Rough figures, taken from calculations and perturbed at random

| crystal | space group | system | functional | remark | result |
|---|---|---|---|---|---|
| bixbyite indium oxide | Ia-3, #206 | interstitial Br (Br_i) diffusion, q=-1 | approximate DFT-r2SCAN | In r2SCAN a form with the displaced host atom further from the guest, or the host further rearranged, lies up to 0.3 eV below the lowest compact form | Em (3D) 1.8 eV |
| corundum alumina | R-3c, #167 | interstitial P (P_i) diffusion, q=-1 | approximate DFT-r2SCAN | - | Em (3D) 1.33 eV |
| ordered zinc-blende Si0.5Ge0.5 | F-43m, #216 | interstitial Li (Li_i) diffusion, q=+1 | approximate DFT-r2SCAN | - | Em (3D) 0.31 eV |
| bulk 2H-tungsten diselenide | P63/mmc, #194 | interstitial Cu (Cu_i) diffusion, q=+1 | approximate DFT-r2SCAN | - | E_mig within the (0 0 1) plane 0.42 eV |
| bulk 2H-molybdenum disulfide | P63/mmc, #194 | interstitial Ti (Ti_i) diffusion, q=+2, unpaired electrons: 2 | approximate DFT-r2SCAN | r2SCAN's barrier changed by -0.16 eV from the smaller supercell to the larger, so it may not be converged in the cell's size | E_mig within the (0 0 1) plane 1.19 eV |
| monoclinic hafnium oxide | P21/c, #14 | interstitial Zr (Zr_i) diffusion, q=+4 | approximate DFT-r2SCAN | - | migration energy (Em) parallel to [1 0 0] 2.27 eV |
| gallium phosphide | - | interstitial C (C_i) diffusion, q=0 | approximate DFT-r2SCAN | - | Em (3D) 0.64 eV |
| α-quartz germanium dioxide | P3121, #152 | interstitial N (N_i) diffusion, q=+3 | approximate DFT-r2SCAN | - | migration energy (Em) parallel to [0 0 1] 1.19 eV |
| cadmium telluride | - | interstitial La (La_i) diffusion, q=+3 | approximate DFT-r2SCAN | The lowest form's or the saddle's largest moves, in the smaller cell and then in HSE06, add up to over 0.8 Å, so HSE06's value is less sure | Em (3D) 1.08 eV |
| β-gallium oxide | C2/m, #12 | interstitial Sn (Sn_i) diffusion, q=+2 | approximate DFT-r2SCAN | - | migration energy (Em) parallel to [0 1 0] 1.08 eV |
| diamond-cubic carbon | Fd-3m, #227 | interstitial Ar (Ar_i) diffusion, q=0 | approximate DFT-HSE06 | At the highest saddle the closed shell isn't the lowest electronic state | Em (3D) 3.15 eV |
| bixbyite scandium oxide | Ia-3, #206 | Va_Sc-mediated Be_Sc diffusion, q=-4 | approximate DFT-r2SCAN | The guest and the vacancy have formal charges of one sign, so they may repel, and be kept together only by the definition | Em (3D) 2.25 eV |
| β-silicon nitride | P63/m, #176 | Va_N-mediated As_N diffusion, q=+1 | approximate DFT-HSE06 | - | migration energy (Em) parallel to [0 0 1] 4.84 eV |
| wurtzite beryllium oxide | P63mc, #186 | Va_O-mediated N_O diffusion, q=-1 | approximate DFT-r2SCAN | At the highest saddle the closed shell isn't the lowest electronic state | E_mig within the (0 0 1) plane 5.05 eV |
| gallium arsenide | - | interstitial P (P_i) diffusion, q=-1 | approximate DFT-r2SCAN | - | Em (3D) 1.29 eV |
| orthorhombic yttrium fluoride | Pnma, #62 | interstitial Ge (Ge_i) diffusion, q=0 | approximate DFT-HSE06 | - | migration energy (Em) parallel to [0 1 0] 0.51 eV |
| LaAlO3 | R-3c | S migration by the interstitial mechanism, rhombohedral, charge +2 | approximate DFT-r2SCAN | - | migration energy (Em) parallel to [1 2 -1] 1.32 eV |
| 4H-silicon carbide | P63mc, #186 | Va_Si-mediated S_Si diffusion, q=+1, unpaired electrons: 1 | approximate DFT-r2SCAN | - | E_mig within the (0 0 1) plane 6.13 eV |
| garnet YAG | Ia-3d, #230 | interstitial N (N_i) diffusion, q=-1 | approximate DFT-r2SCAN | - | migration energy (Em) parallel to [1 1 -1] 1.02 eV |
| zinc selenide | - | interstitial Br (Br_i) diffusion, q=-1 | approximate DFT-r2SCAN | - | Em (3D) 0.41 eV |
| indium phosphide | - | Va_P-mediated Se_P diffusion, q=0 | approximate DFT-HSE06 | - | Em (3D) 2.06 eV |
| germanium | - | interstitial vanadium diffusion, q=+2, unpaired electrons: 3 | approximate DFT-HSE06 | - | Em (3D) 1.42 eV |
| anatase titanium dioxide | I41/amd, #141 | Va_Ti-mediated La_Ti diffusion, q=-5 | approximate DFT-HSE06 | - | migration energy (Em) parallel to [1 0 0] 2.19 eV |
| GaSb | F-43m | P migration by the interstitial mechanism, zinc-blende, charge +1 | approximate DFT-r2SCAN | - | Em (3D) 1.13 eV |